Surrogate-model predictions for materials that may not exist (not simulated directly):

- NaSbN$_{2}$ (space group Pna2$_{1}$): ML-r²SCAN+rVV10 cohesive energy with SOC 3.44 eV/atom
- Li$_{2}$Au (space group Immm): ML-r2SCAN elastic modulus 46.8 GPa
- Li$_{2}$CuBr$_{4}$ (space group C2/m): ML-r2SCAN energy separation to the next conduction band of the same spin 3.23 eV
- K$_{2}$BiRbBr$_{6}$ (space group R3): ML-HSE06 estimated smallest direct gap including spin–orbit coupling (SOC) 3.49 eV
- TbSe(S2Se7)(SSe4) (space group P-1), (010) surface, from the bulk band edges: ML-r²SCAN+rVV10 (remark: 4f levels left out) EA 4.86 eV
- CuSc (space group C2/m): ML-r2SCAN Im ε$_{inter}$ at ħω = 0.5 eV 70
- Lu$_{2}$I$_{5}$Cl (space group C2): ML-optB86b-vdW estimated direct band gap 2.80 eV
- In$_{5}$Bi$_{2}$ (space group C2/m): ML-r²SCAN+rVV10 largest intraband plasma frequency 6.44 eV
- CaSrIr4 (space group F-43m): ML-r2SCAN Debye temperature θ$_{D}$ 268 K
- Tl15Br2Cl3O5 (space group P42/mcm): ML-r²SCAN shifted to the HSE06 gap with spin–orbit coupling refractive index at 589 nm 3.14
- RbHg$_{2}$AlSe$_{4}$ (space group I222): ML-r²SCAN+rVV10 crystallographic density D$_{x}$ 5.91 g/cc
- Y2Ir4GeSi3 (space group P-4m2): ML-r2SCAN spectral reflectance R(λ) at 650 nm 53.8 %
- (112)-oriented Mg$_{2}$SnO$_{4}$ surface (space group P4$_{1}$22): ML-r2SCAN occupied surface-state energy referenced to the valence band top 0.83 eV
- Sn$_{4}$H$_{5}$GdN$_{2}$O$_{7}$Se (space group P2$_{1}$/c): ML-r²SCAN+rVV10 energy separation to the next conduction band of the same spin 0.22 eV
- Mg$_{2}$ZrTaN$_{4}$ (space group P2/m): ML-r2SCAN Im ε$_{inter}$ at ħω = 2 eV 0.338
- MgBrCl (space group C2/m): ML-HSE06 estimated energy gap including spin-orbit interaction 5.96 eV
- Au2Cu3 (space group R-3m): ML-r2SCAN resistivity–mean free path product along the worst axis 9.7 ×10⁻¹⁶ Ω m²
- ScIrH$_{6}$ (space group R-3m): ML-r²SCAN shifted to the HSE06 gap refractive index at 589 nm 2.91
- Sr$_{2}$MgSiO$_{5}$ (space group P-1): ML-r2SCAN r2SCAN band gap without spin-orbit coupling 4.75 eV
- OSi$_{23}$ (space group Pm-3n): ML-r2SCAN bulk modulus under hydrostatic loading 91 GPa
- Y3ZnGa2 (space group Cmmm): ML-r2SCAN C$_{13}$ 54 GPa
- Sc$_{8}$GaCo$_{3}$Ge$_{3}$Sb (space group Cmcm): ML-r2SCAN volume-normalized absorption cross section of a small nanosphere in water (400–700 nm) 14.0 μm²/μm³
- NdCrS$_{3}$ (space group P2$_{1}$/c), Br$_{S}$ center: ML-HSE06 (remark: further charges may be stable; 4f levels left out) (0/-) defect level below the bottom of the conduction band 0.01 eV
- SbI$_{5}$ (space group C2/c): ML-r²SCAN+rVV10 and r²SCAN strongest infrared line wavenumber 94 1/cm